Estimates for ideal, clean interfaces

Compound  Theory  Remark  Interface separation energy [J/m^2]
cubic HfW2(111)/cubic MgAg(110) junction  ML-predicted r²SCAN+rVV10  -  3.37
fcc Rh(100)/tetragonal Ta4N5(100) junction  ML-predicted r²SCAN+rVV10  -  4.02
orthorhombic SrSn(010)/cubic ScAl3(111) junction  ML-predicted r²SCAN+rVV10  -  1.12
Pnma Pt2Ge3(100) on P42/mnm MgF2(100)  ML-predicted r²SCAN+rVV10  this method failed a lab check: work of separation  0.42
C15 LuIr2(100)/tetragonal CuAu(001) junction  ML-predicted r²SCAN+rVV10  -  3.98
orthorhombic ScGe2(021)/hexagonal TaSi2(0001) junction  ML-predicted r²SCAN+rVV10  -  2.68
Pm-3m LaZn(110) on R-3 La4Ti3O12(10-14)  ML-predicted r²SCAN+rVV10  this method failed a lab check: work of separation  1.81
orthorhombic PtF4(010)/tetragonal HfO2(101) junction  ML-predicted r²SCAN+rVV10  -  0.76
TaN(11-20) (P-6m2)/tetragonal PbClF(001) junction  ML-predicted r²SCAN+rVV10  this method failed a lab check: work of separation  1.18
Im-3m Mo(111) on Pm-3m YAg(111)  ML-predicted r²SCAN+rVV10  -  3.04
monoclinic Cu2GeS3(010)/monoclinic HfS3(001) junction  ML-predicted r²SCAN+rVV10  -  0.29
rock-salt MgO(100)/tetragonal SrAu2O4(100) junction  ML-predicted r²SCAN+rVV10  -  0.99